A machine-learned model estimated all of the following values to approximate the stated functional; they are not calculations or measurements. Some random noise has been added.

The pairing energy (neutral pair from neutral constituents, energy released on pairing) that ML-HSE06 hybrid DFT assigns to a N interstitial defect neighboring a Mn interstitial defect (N$_{\mathrm{i}}$–Mn$_{\mathrm{i}}$) in cubic Y$_{2}$O$_{3}$ is 4.8 eV.
ML-HSE06 hybrid DFT pairing energy (isolated neutral defects minus neutral pair, positive if bound) for an added H atom on top of the layer and substitutional O on the S site side by side in MoS2 monolayer: 1.4 eV.
We report the ML-HSE06 hybrid DFT binding energy (positive if they attract) (between neutral defects) for the complex formed by an interstitial carbon atom and tellurium on the oxygen site in cuprite (Cu2O) as 0.0 eV.
For reference, the ML-HSE06 hybrid DFT binding energy (positive if they attract) (between neutral defects) for the Zr_Sc–Feᵢ complex in cubic scandium oxide is 0.1 eV.
Evaluating the binding energy (positive if they attract) (between neutral defects) for a Br dopant on an O site adjacent to a Sr dopant on a La site in hexagonal La₂O₃ (P-3m1, trigonal) with ML-HSE06 hybrid DFT gives about 4.5 eV.
